Predictions of a model fitted to DFT

[ML-r2SCAN] Sc-Ni-Rh compound Sc4NiRh5 (space group P4/mmm): wavelength of the dip in R(λ) = 415 nm
[ML-r2SCAN] SrZn2In6 (space group P4/mmm): wavelength of the dip in R(λ) = 588 nm
[ML-r2SCAN] Ca-La-Pd compound Ca2LaPd (space group Amm2): wavelength of the dip in R(λ) = 412 nm
[ML-r2SCAN] lanthanum platinum silicide (LaPtSi) (space group I4_1md): wavelength of the dip in R(λ) = 468 nm
[ML-r2SCAN] nickel strontium telluride (Ni2SrTe) (space group Pmmn): wavelength of the dip in R(λ) = 462 nm
[ML-r2SCAN] Ca-La-Al compound CaLaAl4 (space group Immm): wavelength of the dip in R(λ) = 540 nm
[ML-r2SCAN] Mg3RuIn (space group C2/m): wavelength of the dip in R(λ) = 544 nm
[ML-r²SCAN+rVV10] indium tin telluride (In6SnTe5) (space group C2/m): wavelength of the dip in R(λ) = 566 nm
[ML-r2SCAN] Ti2VSn4 (space group Immm): wavelength of the dip in R(λ) = 472 nm
[ML-r2SCAN] Al2BCa3O14Ti3 (space group R3m): wavelength of the dip in R(λ) = 629 nm
[ML-r2SCAN] Zn4InGa (space group F-43m): wavelength of the dip in R(λ) = 545 nm
[ML-r2SCAN] Ca3Mg12Sb (space group P4/mmm): wavelength of the dip in R(λ) = 556 nm